Values estimated by a neural network for possibly hypothetical materials.

At the ML-r2SCAN+rVV10 level, non-crystalline silicon zirconium boron oxynitride (Zr/(Si+Zr+B) = 0.24, B/(Si+Zr+B) = 0.07, N/(N+O) = 0.7) (remark: a learned potential made the glass) shows a density of 3.56 g/cm³. According to ML-r2SCAN+rVV10, non-crystalline Hf<sub>0.49</sub>P<sub>0.26</sub>Sc<sub>0.25</sub>O<sub>2</sub> (remark: a learned potential made the glass) has a density of 6.11 g/cm³.